crystalline Au3Mo/amorphous Al2O3 interface, interfacial oxygen 2 nm⁻² | ML-r2SCAN meta-GGA (remark: a learned potential made the glass; this method failed a lab check) | effective work function: 5.40 eV
MoIr/amorphous HfSiO4 interface | ML-r2SCAN meta-GGA (remark: a learned potential made the glass; this method failed a lab check) | effective work function: 4.49 eV